1. C9H11AlTe2S in P-1, #2: ML-r²SCAN with spin–orbit coupling spin splitting of the valence band 0.00 meV
2. LuInBr6 in C2: ML-r²SCAN with spin–orbit coupling spin splitting of the valence band 11.33 meV
3. Sn4Zn3BaO12 in Im-3, #204: ML-r²SCAN with spin–orbit coupling spin splitting of the valence band 0.00 meV
4. Ca6SbAs2P in P2_1/c, #14: ML-r²SCAN with spin–orbit coupling spin splitting of the valence band 0.00 meV
5. HfNa4Te4 in I-42m, #121: ML-r²SCAN with spin–orbit coupling spin splitting of the valence band 7.81 meV
6. Y2SrTe4 in Cmcm, #63: ML-r²SCAN with spin–orbit coupling spin splitting of the valence band 0.00 meV
7. AlPH4Cl4 in P-3: ML-r²SCAN with spin–orbit coupling spin splitting of the valence band 0.00 meV
8. InSb3P6O24 in Pc, #7: ML-r²SCAN with spin–orbit coupling spin splitting of the valence band 0.02 meV
9. Rb2AsP2 in Fmmm, #69: ML-r²SCAN with spin–orbit coupling spin splitting of the valence band 0.00 meV
10. C28H18Mo4O4Sc4 in C2/c: ML-r²SCAN with spin–orbit coupling spin splitting of the valence band 0.00 meV
11. ScSr3P3 in P2_1/c, #14: ML-r²SCAN with spin–orbit coupling spin splitting of the valence band 0.00 meV
12. Ba4BiPPo in Cmcm: ML-r²SCAN with spin–orbit coupling spin splitting of the valence band 0.00 meV
13. Cs8Zr2SnMo6O28 in P-1: ML-r²SCAN with spin–orbit coupling spin splitting of the valence band 0.00 meV
14. TaBa2Na3O6 in C2/m, #12: ML-r²SCAN with spin–orbit coupling spin splitting of the valence band 0.00 meV
15. WSr2O5 in C2, #5: ML-r²SCAN with spin–orbit coupling spin splitting of the valence band 0.57 meV
16. K2Na2VSbN10 in C2221: ML-r²SCAN with spin–orbit coupling spin splitting of the valence band 0.05 meV
17. CeCl3·7H2O in P-1, #2: ML-r²SCAN with spin–orbit coupling spin splitting of the valence band 0.00 meV
18. Rb2TeO5 in Cc, #9: ML-r²SCAN with spin–orbit coupling spin splitting of the valence band 0.50 meV
19. In2Ta2CaGeO12 in Cm, #8: ML-r²SCAN with spin–orbit coupling spin splitting of the valence band 0.53 meV
20. Mg3Ca3Sr2BaSb6 in P-1, #2: ML-r²SCAN with spin–orbit coupling spin splitting of the valence band 0.00 meV
21. CuBaH3 in Cmc2_1, #36: ML-r²SCAN with spin–orbit coupling spin splitting of the valence band 0.26 meV
22. ReSr2NaO6 in Fm-3m, #225: ML-r²SCAN with spin–orbit coupling spin splitting of the valence band 0.00 meV
23. ZnCa9P42Se2 in P6_3, #173: ML-r²SCAN with spin–orbit coupling spin splitting of the valence band 0.05 meV